Rough figures, taken from calculations and perturbed at random

Q: What does approximate HSE06 give for substitutional Zn on the Si sublattice paired with the Si vacancy in silicon?
A: The association energy for Zn_Si(-1) + v_Si(0) → Zn_Si–v_Si(-1) is 2.17 eV.